According to ML-r2SCAN, PtNi2B2 (space group #127) has an unscreened Drude plasma energy of 4.9 eV.

According to ML-r2SCAN with HSE06 band edges, nitrogen-site silicon in Ga7BN8 (space group #8) (at the chemical potential limit most favorable to the defect) (remark: further charges may be stable) has an E_f(q = +2, EF = E_VBM) of 2.1 eV.

At the ML-r2SCAN level, PtMnMoNb (space group #38) shows an interband contribution to ε2 at 3 eV of 24.

According to ML-r2SCAN, Au2Fe2Ga2ZnSr (space group #119) has a minimum plasma energy ħω_p of 1.9 eV.

According to ML-r2SCAN, HgCa2 (space group #62) has an interband contribution to ε2 at 0.75 eV of 37.

At the ML-r2SCAN+U level, NbFeMg2O6 (space group #146) shows a vibrational free energy at 1000 K of -181 meV per atom.

At the ML-r2SCAN level, RhNiMg3 (space group #11) shows a R_min at the reflectivity dip of 49 %.

According to ML-r2SCAN, Sr2TlIO6 (space group #146) has an E_coh (SOC) of 3.9 eV atom⁻¹.

According to ML-r2SCAN, SnY6Se3S2 (space group #12) has an imaginary dielectric function ε2(633 nm) of 6.

At the ML-r2SCAN level, Zn6HfMg2 (space group #71) shows a 633 nm reflectance of 69 %.

According to ML-r2SCAN, CaLi2Hf2 (space group #127) has a bulk modulus of 43 GPa.

According to ML-r2SCAN, RuMg3HfLa5 (space group #75) has an interband contribution to ε2 at 1.25 eV of 33.